Approximate values from a learned model for known or invented materials (not first-principles results)

We ran ML-r2SCAN+rVV10 with HSE06 band edges on Nb5Se4(110)/Pr2O2Se(0001), fit 2 (remark: this method failed a lab check; 4f levels left out) and found that its electron barrier is 1.0 eV.
We ran ML-r2SCAN on Th5GeSe4 (space group P-62m) and found that its bulk modulus is 97 GPa.
When Ga4SnSb2Te (space group I-42m) is calculated with ML-PBEsol, the energy of formation is -0.1 eV per atom.
When SrZr0.25Hf0.75O3/Sr0.5Pb0.5Zr0.75Sn0.25O3 on LaScO3(001) is calculated with an ML model of a dielectric-dependent hybrid + spin-orbit coupling (remark: this method failed a lab check), the hole barrier from the first layer into the second is -1.2 eV.